{"compound": "Y2Au/AlN(0001) interface", "method": "ML-r2SCAN", "specific interfacial energy [J/m²]": 1.19}
{"compound": "Sr2Pd3ZnSi4 (strontium palladium zinc silicide)", "space_group": "#115", "method": "ML-r2SCAN", "plasma energy [eV]": 5.09}
{"compound": "In3GaSb4 (indium gallium antimonide)", "space_group": "#121", "system": "antisite antimony on the indium sublattice", "method": "ML-HSE06", "remark": "further charges may be stable", "(1+/0) level relative to the valence band maximum [eV]": 0.46}
{"compound": "intermetallic W4Mo5", "space_group": "#139", "system": "(211) surface", "method": "ML-r2SCAN", "work function Φ [eV]": 4.18}